Machine-learning estimates, not calculations

Hf3Ge(100) on a LiTl(100) substrate / ML-predicted r2SCAN+rVV10 / interfacial work of separation: 2.13 J m-2
B13C2(01-12) on a hafnium diboride (11-20) substrate / ML-predicted r2SCAN+rVV10 / interfacial work of separation: 4.74 J m-2
titanium nitride (100) on a hexagonal yttrium disilicide (10-10) substrate / ML-predicted r2SCAN+rVV10 / interfacial work of separation: 1.21 J m-2
P4/mmm FePd(001) on Cmcm BaPdS2(010) / ML-predicted r2SCAN+rVV10 (remark: this method failed a lab check: work of separation) / interfacial work of separation: 1.75 J m-2
P42/mnm RuIn3(001) on P-421m BaS3(001) / ML-predicted r2SCAN+rVV10 / interfacial work of separation: 1.29 J m-2
bismuth ruthenate (111) on a hafnium diselenide (0001) substrate / ML-predicted r2SCAN+rVV10 (remark: this method failed a lab check: work of separation) / interfacial work of separation: 0.73 J m-2
samarium(0001) on an YGe(001) substrate / ML-predicted r2SCAN+rVV10 / interfacial work of separation: 2 J m-2
tantalum disilicide (10-10) on a calcium bromide (110) substrate / ML-predicted r2SCAN+rVV10 (remark: this method failed a lab check: work of separation) / interfacial work of separation: 0.61 J m-2
copper tantalum selenide (110) on a zinc germanium phosphide (110) substrate / ML-predicted r2SCAN+rVV10 / interfacial work of separation: 0.85 J m-2
YCo5(0001) on a rhombohedral molybdenum disulfide (0001) substrate / ML-predicted r2SCAN+rVV10 (remark: this method failed a lab check: work of separation) / interfacial work of separation: 1.7 J m-2
P42/mnm TiO2(110) on P42/mnm ZnF2(110) / ML-predicted r2SCAN+rVV10 / interfacial work of separation: 0.49 J m-2
P4132 Nb3Al2C(100) on Ibam Ba2ZnSb2(010) / ML-predicted r2SCAN+rVV10 (remark: this method failed a lab check: work of separation) / interfacial work of separation: 1.65 J m-2
calcium zirconate (100) on an orthorhombic strontium zirconate (001) substrate / ML-predicted r2SCAN+rVV10 / interfacial work of separation: 2.9 J m-2
P42/mnm MnF2(110) on Fm-3m Na2Se(110) / ML-predicted r2SCAN+rVV10 / interfacial work of separation: 0.88 J m-2
zirconium carbide (100) on a barium stannate (100) substrate / ML-predicted r2SCAN+rVV10 (remark: this method failed a lab check: work of separation) / interfacial work of separation: 1.57 J m-2
P63/mmc Re(0001) on Pnnm PtGe2(010) / ML-predicted r2SCAN+rVV10 / interfacial work of separation: 3.2 J m-2
copper(110) on a distrontium silicide (100) substrate / ML-predicted r2SCAN+rVV10 (remark: this method failed a lab check: work of separation) / interfacial work of separation: 1.84 J m-2
LaZn5(10-10) on a barium orthostannate (001) substrate / ML-predicted r2SCAN+rVV10 (remark: this method failed a lab check: work of separation) / interfacial work of separation: 1.16 J m-2
I4/mcm Ta2B(001) on I4/mmm In(101) / ML-predicted r2SCAN+rVV10 / interfacial work of separation: 2.62 J m-2
titanium disilicide (010) (Cmcm) on a zirconium monosilicide (010) substrate / ML-predicted r2SCAN+rVV10 / interfacial work of separation: 2.96 J m-2
iridium(001) on a sodium chloride (001) substrate / ML-predicted r2SCAN+rVV10 (remark: this method failed a lab check: a work of adhesion's change between two substrates) / interfacial work of separation: 0.55 J m-2
InGaP2(100) [zincblende (110)] on a rubidium pentasulfide (001) substrate / ML-predicted r2SCAN+rVV10 / interfacial work of separation: 0.33 J m-2
Cmcm CrB(111) on Fm-3m KI(100) / ML-predicted r2SCAN+rVV10 (remark: this method failed a lab check: work of separation) / interfacial work of separation: 0.42 J m-2
PtSb(10-10) on a titanium diselenide (0001) substrate / ML-predicted r2SCAN+rVV10 / interfacial work of separation: 0.37 J m-2
gadolinium tantalate (001) on a neodymium gallate (100) substrate / ML-predicted r2SCAN+rVV10 / interfacial work of separation: 2.12 J m-2
zirconium digermanide (010) on an YGe(001) substrate / ML-predicted r2SCAN+rVV10 / interfacial work of separation: 2.13 J m-2
Fm-3m Pt(100) on I4/mcm Ba3TiS5(001) / ML-predicted r2SCAN+rVV10 (remark: this method failed a lab check: work of separation) / interfacial work of separation: 1.73 J m-2
rubidium auride (110) on a boron phosphide (110) substrate / ML-predicted r2SCAN+rVV10 / interfacial work of separation: 0.89 J m-2
Fm-3m Li3Sb(110) on P42/mnm MnF2(100) / ML-predicted r2SCAN+rVV10 / interfacial work of separation: 1.3 J m-2
FeNi(001) on a Sc5Si3(0001) substrate / ML-predicted r2SCAN+rVV10 / interfacial work of separation: 3.48 J m-2
silver aluminate (10-10) on a lanthanum oxybromide (001) substrate / ML-predicted r2SCAN+rVV10 / interfacial work of separation: 0.27 J m-2
hafnium diboride (0001) on a potassium nitrate (11-20) substrate / ML-predicted r2SCAN+rVV10 (remark: this method failed a lab check: work of separation) / interfacial work of separation: 4.84 J m-2